ZnAu3Mg2Sc2 (space group P-4m2) / ML-r²SCAN / estimated band gap: 0.00 eV
YLa2C6(100) surface (space group C2/m) / ML-r²SCAN / γ_surf: 0.79 J/m²